Estimated by a model fitted to DFT

Crystal	Case	Method	Remark	Result
cubic CaF2	nearest-neighbor pair of a Cl atom at an interstitial site and a F vacancy	surrogate HSE06	shallow levels aren't counted	+1/0 ionization level above the VBM 3.5 eV
diamond cubic Si	complex formed by C at a substitutional site and vanadium in an interstitial position	estimated HSE06	-	binding energy E_b for neutral defects (positive = bound) 0.26 eV
4H-SiC	complex of Ni at a C site and a Pt atom occupying a C site	ML-estimated HSE06	-	energy released by the reaction Ni_C(+1) + Pt_C(+1) → Ni_C–Pt_C(+2) 0.98 eV
diamond	Al_C substitutional defect with one F atom in an interstitial position as its nearest neighbour	ML-HSE06	-	binding energy (attraction positive) for Al_C(0) + F_i(-1) → Al_C–F_i(-1) 1.35 eV